{"formula": "Tl2WO6", "sg": "Pbca", "case": "Vac_Tl, under the most favorable growth conditions for the defect", "xc": "ML-r²SCAN+rVV10 with HSE06 band edges", "remark": "further charges may be stable", "formation energy with the Fermi level at midgap [eV]": 3.49}